# Values estimated by a neural network

Sc6AlAs2 (space group P-62m), (0001) surface by ML-r²SCAN => surface formation energy 1.31 J/m^2
NbPdBaNaO₆ (space group R3m), (112̄0) surface by ML-r2SCAN+rVV10 => VBM depth below vacuum 6.31 eV
Y7Cu16CoO32 (space group P1) by ML-r2SCAN+U (remark: without LO-TO splitting) => maximum zone-center phonon frequency (no LO-TO splitting) 668 cm-1
Pd₃Sn₅Zr₄ (space group I4/mmm) by ML-r²SCAN => predicted E_gap 0.00 eV
W6MoSi14N28 (space group R3) by ML-r²SCAN => static dielectric constant ε0 9.6
AuCo₂Hf₃ (space group P4/mmm) by ML-r²SCAN => Drude plasma energy ħΩ_p 3.74 eV
amorphous Hf26Se67As7 by ML-r²SCAN (remark: a learned potential made the glass) => static dielectric constant 16.3
Pb(111)/1L-MoSSe (Se side down) contact by ML-r2SCAN+rVV10 => Wad (unrelaxed) 0.42 J/m^2